Values estimated by a neural network:

| Crystal | Symmetry | Theory | Result |
|---|---|---|---|
| ThGa2BaS6 | Cmce | ML-r2SCAN | hole mass 1.11 m_e |
| wurtzite-stannite MgCu2SiS4 | - | an ML model of a calculation of effective masses (r2SCAN on HSE06+D3's structure, without spin-orbit coupling) | mean hole mass 1.30 mₑ |
| Mg3Mn2Si10Ni5O30 | P-1 | ML-r2SCAN+U | hole mass 26.8 m_e |
| In2Mg7Y21Se21N7O10 | Pm | ML-r2SCAN+rVV10 | hole mass 1.33 m_e |
| Cd2Se3S | P21 | ML-r2SCAN+rVV10, without spin-orbit coupling, averaged at 300 K, over all directions | mean hole mass 0.78 mₑ |
| CuSbO9P2 | Pnma | ML-r2SCAN+U | hole mass 5.4 m_e |
| SnPbSe2 | Pc | ML-r2SCAN+rVV10 | hole mass 0.32 m_e |
| Mn3F8 | P-1 | ML-r2SCAN+U | hole mass 4.4 m_e |
| AuNa2TlO2 | Pnnm | ML-r2SCAN | hole mass 1.83 m_e |
| C10S2Cl6 | Pc | ML-r2SCAN+rVV10 | hole mass 4.4 m_e |
| ZnBiAlO4 | C2/c | ML-r2SCAN | hole mass 1.61 m_e |
| MgMn8Ge10O30 | P1 | ML-r2SCAN+U | hole mass 12.1 m_e |
| Be4Hg3Te7 | C2 | ML-HSE06 with spin-orbit coupling where it matters, averaged at 300 K, over all directions | mean hole mass in HSE06 0.42 mₑ |
| CrCa2O4 | Pbca | ML-r2SCAN+U+rVV10 | hole mass 6.6 m_e |
| BiBa4AsBr2 | P2/m | ML-r2SCAN+rVV10 | hole mass 1.24 m_e |
| C4H16Br6N2Sn | Pnnm | ML-r2SCAN+rVV10 | hole mass 2.71 m_e |